According to ML-DFT-r2SCAN, BaSr2MgO4 (Cmmm) has a TD derived from the average phonon frequency of 472 K. At the ML-DFT-r2SCAN level, Cs2CrF6 (I4/mmm) shows a TD derived from the average phonon frequency of 453 K. At the ML-r2SCAN+rVV10 level, Na3ScBPb2Br7F6 (P1) shows a TD derived from the average phonon frequency of 411 K. At the ML-r2SCAN+U level, MnTiWO6 (P-31c) shows a TD derived from the average phonon frequency of 724 K. At the ML-r2SCAN+rVV10 level, BaGaAlTe4 (C2) shows a TD derived from the average phonon frequency of 244 K. At the ML-r2SCAN+rVV10 level, CoPtN2O7 (P-1) shows a TD derived from the average phonon frequency of 1027 K. According to ML-DFT-r2SCAN, HfGe2N4 (P6_3/mmc) has a TD derived from the average phonon frequency of 820 K. According to ML-r2SCAN+U, Fe3MoC3O11 (P4_2/mmc) has a TD derived from the average phonon frequency of 988 K. According to ML-r2SCAN+rVV10, Ba4Sb2Te (I-42d) has a TD derived from the average phonon frequency of 153 K. According to ML-r2SCAN+U, Mg30CuFeO32 (P4/mmm) has a TD derived from the average phonon frequency of 748 K. At the ML-DFT-r2SCAN level, SrAl2Te4 (I422) shows a TD derived from the average phonon frequency of 278 K. At the ML-DFT-r2SCAN level, Zn2MgSeO6 (Fm-3m) shows a TD derived from the average phonon frequency of 731 K. According to ML-r2SCAN+rVV10, Ca4Sb2S (I-42d) has a TD derived from the average phonon frequency of 280 K. According to ML-DFT-r2SCAN, Sc3NiC4 (Immm) has a TD derived from the average phonon frequency of 798 K. According to ML-r2SCAN+rVV10, Li2FeOCl5 (Cmcm) has a TD derived from the average phonon frequency of 418 K. According to ML-DFT-r2SCAN, Nd2MgGeO6 (P2_1/c) has a TD derived from the average phonon frequency of 677 K. According to ML-DFT-r2SCAN, Fe3Pt4Ga (P4/mmm) has a TD derived from the average phonon frequency of 285 K. According to ML-DFT-r2SCAN, BaSr3Hf2Os2O12 (Cc) has a TD derived from the average phonon frequency of 573 K. According to ML-DFT-r2SCAN, CaPd3 (P63/mmc) has a TD derived from the average phonon frequency of 254 K. At the ML-r2SCAN+rVV10 level, CaSe3 (P-421m) shows a TD derived from the average phonon frequency of 258 K. According to ML-DFT-r2SCAN, K4GeO4 (P-1) has a TD derived from the average phonon frequency of 490 K. At the ML-DFT-r2SCAN level, CuCdRhS4 (Imma) shows a TD derived from the average phonon frequency of 411 K. At the ML-r2SCAN+rVV10 level, Sc2O2(SeO3) (Aem2) shows a TD derived from the average phonon frequency of 716 K. According to ML-DFT-r2SCAN, BaHfN2 (R-3m) has a TD derived from the average phonon frequency of 495 K.